Learned estimates of DFT results for known or invented materials

Calculations on Na$_2$LiGe$_3$As$_3$O$_{15}$ (P$\bar{4}$b2) (temp. 300 K) with ML-DFT-r2SCAN yield an isotopically pure lattice thermal conductivity of 2.45 W/m·K.
With ML-DFT-r2SCAN, we obtain for LaMg$_2$PaN$_4$ (Pmn2$_1$) (temp. 300 K) an isotopically pure lattice thermal conductivity of 7.7 W/m·K.
Calculations on C$_4$H$_{11}$Br$_2$N (Pnma) (temp. 300 K) with ML-r²SCAN+rVV10 yield an isotopically pure lattice thermal conductivity of 0.93 W/m·K.
Calculations on Cs$_3$Zn$_5$Cd$_4$As$_7$ (P$\bar{1}$) (temp. 300 K) with ML-r²SCAN+rVV10 yield an isotopically pure lattice thermal conductivity of 0.90 W/m·K.
Calculations on AgGaS2 (I-42d) (at 300 K) with ML-DFT-r2SCAN yield an isotopically pure lattice thermal conductivity of 0.98 W/m·K.
With ML-r²SCAN+rVV10, we obtain for CsBBr$_4$ (P2$_1$/m) (temp. 300 K) an isotopically pure lattice thermal conductivity of 0.35 W/m·K.
With ML-r²SCAN+rVV10, we obtain for MgAg$_2$Ge$_3$Te$_4$S$_3$ (P$\bar{1}$) (temperature: 300) a r2SCAN-BTE orientationally averaged lattice thermal conductivity at 300 K in the isotopically pure limit of 0.57 W/m·K.
With ML-DFT-r2SCAN, we obtain for Ba2OSe (R3) (temperature: 300) a r2SCAN-BTE orientationally averaged lattice thermal conductivity at 300 K in the isotopically pure limit of 1.43 W/m·K.
Calculations on CaZn$_2$S$_3$ (Imm2) (temperature: 300) with ML-DFT-r2SCAN yield a r2SCAN-BTE orientationally averaged lattice thermal conductivity at 300 K in the isotopically pure limit of 5.0 W/m·K.
With ML-DFT-r2SCAN, we obtain for Ba2Sr2Ce3O10 (Cmc21) (at 300 K) an isotopically pure lattice thermal conductivity of 1.71 W/m·K.
Calculations on Mg2Si9S20 (I-42m) (temperature: 300) with ML-DFT-r2SCAN yield a r2SCAN-BTE orientationally averaged lattice thermal conductivity at 300 K in the isotopically pure limit of 1.67 W/m·K.
With ML-r²SCAN+rVV10, we obtain for CeTe$_2$I$_2$ (C2/m) (temp. 300 K) an isotopically pure lattice thermal conductivity of 0.86 W/m·K.
With ML-DFT-r2SCAN, we obtain for In2GaP3 (I-4m2) (temperature: 300) a r2SCAN-BTE orientationally averaged lattice thermal conductivity at 300 K in the isotopically pure limit of 46 W/m·K.
Calculations on CuIn$_2$AlTe$_4$ (P222$_1$) (temperature: 300) with ML-DFT-r2SCAN yield a r2SCAN-BTE orientationally averaged lattice thermal conductivity at 300 K in the isotopically pure limit of 2.32 W/m·K.
Calculations on BiRhTeO$_6$ (Cmmm) with ML-DFT-r2SCAN yield a r2SCAN-BTE orientationally averaged lattice thermal conductivity at 300 K in the isotopically pure limit of 8.1 W/m·K.
Calculations on BaGd2ZnTe5 (I4/mcm) (temperature: 300) with ML-DFT-r2SCAN yield a r2SCAN-BTE orientationally averaged lattice thermal conductivity at 300 K in the isotopically pure limit of 0.61 W/m·K.
Calculations on Cd$_5$Ga$_2$Te$_8$ (I$\bar{4}$m2) with ML-DFT-r2SCAN yield a r2SCAN-BTE orientationally averaged lattice thermal conductivity at 300 K in the isotopically pure limit of 2.41 W/m·K.
Calculations on Cd2SnSiP4 (I-4) with ML-DFT-r2SCAN yield a r2SCAN-BTE orientationally averaged lattice thermal conductivity at 300 K in the isotopically pure limit of 12.8 W/m·K.
With ML-DFT-r2SCAN, we obtain for Sr$_4$Ta$_2$O$_9$ (P$\bar{3}$c1) a r2SCAN-BTE orientationally averaged lattice thermal conductivity at 300 K in the isotopically pure limit of 2.01 W/m·K.
Calculations on Li$_2$CuF$_4$ (P2$_1$/c) (temp. 300 K) with ML-DFT-r2SCAN yield an isotopically pure lattice thermal conductivity of 3.16 W/m·K.
With ML-DFT-r2SCAN, we obtain for Ca$_5$Zr$_3$Ge$_6$SiTeO$_{28}$ (Pm) a r2SCAN-BTE orientationally averaged lattice thermal conductivity at 300 K in the isotopically pure limit of 3.7 W/m·K.
With ML-DFT-r2SCAN, we obtain for MnZr3O8 (R-3m) (at 300 K) an isotopically pure lattice thermal conductivity of 8.1 W/m·K.
Calculations on LaNiNpO6 (P-31c) (at 300 K) with ML-r²SCAN+U yield an isotopically pure lattice thermal conductivity of 3.7 W/m·K.
Calculations on Zn2AuInTe4 (I-4) with ML-DFT-r2SCAN yield a r2SCAN-BTE orientationally averaged lattice thermal conductivity at 300 K in the isotopically pure limit of 1.06 W/m·K.